LiCu3W4O16 (P1, triclinic)
functional: ML-r2SCAN+U, with HSE06's ε∞
ε_s: 18.6

Cs2SrNiBr6 (P4/mmm)
functional: ML-r2SCAN+rVV10
formation energy: -1.74 eV atom⁻¹

Co (P63/mmc, hexagonal), dilute solid solution of gallium
functional: ML-r²SCAN
enthalpy of solution from the pure element: -0.43 eV

RhPdAg2 (Pmc21, orthorhombic)
functional: ML-r²SCAN
predicted band-gap energy: 0.00 eV

BaZn15S16 (Pm, monoclinic), carriers: holes
functional: ML-HSE06 with spin-orbit coupling where it matters, averaged at 300 K, over all directions
average effective mass of holes with the HSE06 hybrid functional: 1.06 m0

Sr3WO6 (C2/m)
functional: ML-r²SCAN
ε_s: 22.7

cubic barium sulfide (100) on tetragonal zirconia(101)
functional: ML-r2SCAN+rVV10
remark: this method failed a lab check
work of separation W_sep: 0.68 J/m^2

Cr3Nb electrode on zirconia
functional: ML-r²SCAN
remark: a learned potential made the glass
ideal work of separation with unrelaxed surfaces: 3.29 J/m^2

LaIr2/aluminum nitride (000-1) metal-semiconductor junction
functional: ML-r2SCAN with HSE06 band edges
remark: this method failed a lab check
n-type barrier height: 2.79 eV

amorphous Ge73Ti27 oxide
functional: ML-r2SCAN with HSE06's shift
remark: a learned potential made the glass; this method failed a lab check
predicted optical band gap E_g from the Tauc plot: 4.80 eV

HfGeC6 (P63mc), C vacancy, in the growth that favours it most
functional: ML-r2SCAN with HSE06 band edges
remark: further charges may be stable
ΔH_f (E_F = E_VBM + E_g/2): 1.98 eV

Gd2MgO4 (Pbam, orthorhombic), Gd self-interstitial
functional: ML-DD-RSH-CAM
remark: further charges may be stable
(0/-) CTL above the VBM: 6.13 eV

amorphous potassium silicon sodium tin oxide (K0.39Si0.39Na0.14Sn0.08O1.205)
functional: ML-r2SCAN with HSE06's shift
remark: a learned potential made the glass; this method failed a lab check
predicted optical band gap E_g from the Tauc plot: 4.50 eV

amorphous Si78Ta22 oxynitride with 72% N
functional: ML-r2SCAN with HSE06's shift
remark: a learned potential made the glass; this method failed a lab check
predicted optical band gap E_g from the Tauc plot: 3.51 eV

Ti2Mn4Sb3Te6 (P4/nmm, tetragonal)
functional: ML-r2SCAN+rVV10
K_0: 39.0 GPa

CaDy2PdO5 (P-1)
functional: ML-r²SCAN
clamped-ion dielectric permittivity ε(∞): 4.92

Ti5Ge3 on Ge(110)
functional: ML-r²SCAN
interfacial energy γ: 0.85 J/m^2

BaHf0.25Ti0.75O3/LaGa0.5In0.5O3 on LaAl0.75Sc0.25O3(001)
functional: an ML model of a dielectric-dependent hybrid + SOC
remark: this method failed a lab check
conduction band lineup (LaGa0.5In0.5O3 measured from BaHf0.25Ti0.75O3): 1.96 eV

LaAgZnAs2 (P21/m, monoclinic)
functional: ML-r2SCAN+rVV10
remark: without LO-TO splitting
ω_max(Γ): 218 cm-1

Ba2V2O7 (P-1, triclinic), O-site N
functional: an ML model of the study of a defect (r2SCAN, against HSE06's band edges)
remark: further charges may be stable
defect formation energy at mid-gap under the most favorable growth conditions: 2.62 eV

YCuO2 (P63/mmc), interstitial Y
functional: ML-r2SCAN with HSE06 band edges
remark: further charges may be stable
(+/0) CTL above the VBM: 2.47 eV

CdSnO3 (Imma, orthorhombic)
functional: ML-r²SCAN
clamped-ion dielectric permittivity ε(∞): 4.58

amorphous Si47Y39Al14 oxide
functional: ML-r²SCAN
remark: a learned potential made the glass
predicted E_gap (incl. tail states): 4.64 eV

As2Te3 (R-3m), (0001) surface
functional: ML-LDA
ionisation energy: 4.99 eV